Estimates for ideal, clean interfaces

Task: estimate the ML-r2SCAN+rVV10 result for a RbAu (110)/K₂PtCl₆ (110) stack.
Answer: work of separation W_sep 0.59 J m-2

Q: What does ML-r2SCAN+rVV10 give for the TiC (001)–Ca (001) interface (remark: this method has passed no lab check, and failed one on pairs that react)?
A: The work of separation W_sep is 1.58 J m-2.

Q: What does ML-r2SCAN+rVV10 give for a ScPt (111)/Ta (100) stack?
A: The work of separation W_sep is 3.97 J m-2.

Task: estimate the ML-r2SCAN+rVV10 result for Fd-3m YRh2(111) on R-3c AlF3(0001) (remark: this method failed a lab check: work of separation).
Answer: work of separation W_sep 2.09 J m-2